| formula | functional | remark | density ρ [g/cc] |
|---|---|---|---|
| amorphous Co<sub>72</sub>B<sub>15</sub>Hf<sub>13</sub> | ML-DFT (r2SCAN) | a learned potential made the glass | 9.92 |